Ni7Si8 [P2/m], (111) surface / an ML model of the study of adsorption in HSE06+D4 (starting from r²SCAN's structures) / adsorption energy of S by HSE06+D4: -1.73 eV
trigonal Co3Ni2CuTe2 [P3m1] / ML-r2SCAN / shear modulus: 19.7 GPa